Throughout this document, values are a machine-learned model's estimates of what the named functional would produce, not calculations or measurements. Some random noise has been added.

The short answer is that the surrogate HSE06 pairing energy (neutral pair from neutral constituents, isolated defects minus complex) for the S_i–Sb_O pair in θ-aluminum(III) oxide is about 0.65 eV.
Going by surrogate r2SCAN+rVV10, the relaxed separation work (lower of the values for leaving the impurity on the film or on the substrate) for a layer of Au(111) on a substrate of Nb2O5(111) with C at an areal density of 4.0 nm^-2 sandwiched between them (remark: this method failed a lab check: a work of adhesion's change between two substrates) should be 0.4 J m-2.
Our surrogate HSE06 estimate of the pairing energy for neutral pair from neutral constituents (energy cost of separating the pair) for an O–N defect pair (O_i–N_Ge) in α-Ge is about 1.24 eV.
For reference, the surrogate r2SCAN+rVV10 work of separation (relaxed, with the impurity staying on whichever surface gives the lower energy) for Au(001) deposited over an amount of C equivalent to 0.31 ML on WO3(001) (remark: this method failed a lab check: a work of adhesion's change between two substrates) is 0.7 J m-2.
For the Be2V cluster in diamond-cubic Ge (Fd-3m) after capturing an extra Hf atom between lattice sites, the incremental binding energy (separate cluster and interstitial minus the combined complex, all neutral) expected from surrogate HSE06 is 3.12 eV.
Note that the surrogate r2SCAN+rVV10 relaxed film-substrate work of separation for the interface between Au(111) and YVO4(100) containing 13.5 atoms of B per square nanometre (remark: this method failed a lab check: a work of adhesion's change between two substrates) is about 1.12 J m-2.
Next is a single Mn interstitial at the interface of Sc (hcp) on Ge(111) (remark: an idealized interface), where surrogate r2SCAN puts the segregation energy per dopant atom at -2.9 eV.
In this work, the association energy (neutral pair from neutral constituents, energy cost of separating the pair) for a vacancy–Ru defect pair (Vac_Al–Ru_i) in wurtzite AlN (P63mc, No. 186) at the surrogate HSE06 level is 9.37 eV.
The surrogate r2SCAN number for the segregation energy (negative when the best interface site is more stable than a site inside the semiconductor) of ZrGe (FeB type) on Ge(001) with Mo at an interstitial site at the interface (remark: an idealized interface) is -3.1 eV.
The short answer is that the surrogate HSE06 defect binding energy (pair and separate parts all uncharged, positive means bound) for a complex of a single Bi atom replacing W and substitutional Cl on the S site at nearest-neighbour separation in WS2 monolayer is about 2.7 eV.
[surrogate r2SCAN+rVV10] The work of separation for the Al(001)-on-C49-structured TiSi2(001) interface carrying 1/4 ML of Zr (remark: this method has passed no lab check, and failed one on pairs that react) is about 2.91 J m-2.
For a layer of Al(001) on a substrate of TaSi2(0001) with 7.1 atoms/nm² of S sandwiched between them (remark: this method has passed no lab check, and failed one on pairs that react), the film-substrate work of separation (including relaxation, with the impurity remaining on the surface where it is more stable) at the surrogate r2SCAN+rVV10 level of theory is 1.4 J m-2.
Entry for a substitutional Ba impurity at the Ce site neighboring a Zr interstitial defect in ceria (ceric oxide) (Fm-3m): surrogate HSE06 pairing energy (neutral pair from neutral constituents, positive if bound) = 3.3 eV.
Here the interface segregation energy for a substitutional S atom in the interfacial region of VRh/Ge(001) (remark: an idealized interface) is given by surrogate r2SCAN as about -1.7 eV.
The binding energy (positive if they attract) (between neutral defects) obtained with surrogate HSE06 for interstitial Li next to interstitial Ni in ceria (CeO2) (Fm-3m) is 0.71 eV.
